# A fitted model's guesses for possibly hypothetical materials (not simulated directly)

Formula, Space group, System, Theory, E_surf [J/m²]
(310)-oriented cubic Nb1 S4 Tl3 surface, I-43m, -, ML-r²SCAN, 0.2
(111)-oriented tetragonal Al1 V14 surface, P4_2/mnm, -, ML-r²SCAN, 2.5
(201)-oriented cubic Bi1 Nb1 Se2 Si2 surface, P2_13, -, ML-r²SCAN, 0.6
(100)-oriented monoclinic Cr1 Te5 surface, P2/m, -, ML-r²SCAN, 0.1
(111)-oriented orthorhombic Ba2 Cu3 Li1 O6 surface, Fmmm, -, ML-r2SCAN+rVV10, 0.8
(130)-oriented orthorhombic Ag1 Ir1 Zr1 surface, Cmcm, -, ML-r²SCAN, 1.5
In2Zn5, I-42d, (110) surface, ML-r2SCAN+rVV10, 0.8
Sr2IrP, Amm2, (001) surface, ML-GGA-PBEsol, 0.5
(114)-oriented tetragonal Eu2 O4 Sn1 surface, I4/mmm, -, ML-r²SCAN, 0.9
(10-10)-oriented hexagonal Ag1 Ir2 Mg2 Ni1 surface, P6mm, -, ML-r²SCAN, 1.6
LaYNi10, Pmmm, (001) surface, ML-r²SCAN, 2.0
Ba35HgO36, P3m1, (11-20) surface, ML-r²SCAN, 0.6
(10-12)-oriented trigonal As2 Cr3 Te4 Th1 surface, P-31m, -, ML-r2SCAN+rVV10, 0.8
(01-12)-oriented trigonal Ca2 P2 Sr1 surface, P-3m1, -, ML-r²SCAN, 0.7
(021)-oriented monoclinic Ba1 Cu2 Te2 surface, P2_1/c, -, ML-r²SCAN, 0.4
(103)-oriented orthorhombic Ir1 Pd5 Zr6 surface, Immm, -, ML-r²SCAN, 1.6